These calculated values have been blurred a little, so none is exact

At the approximate HSE06 level, the C_As-S_As pair in zinc-blende GaAs shows a binding energy in the neutral charge state of 2.14 eV.

At the approximate HSE06 level, the F-on-O substitution and C occupying one O site on neighbouring sites in polar orthorhombic HfO2 (remark: the host may rearrange around C_O–F_O(+7); C_O–F_O(+7) may not be converged; the host may rearrange around C_O(+6); C_O(+6) may not be converged) shows a pair binding energy for a Fermi level at the host's own trapped hole's level of -1.5 eV.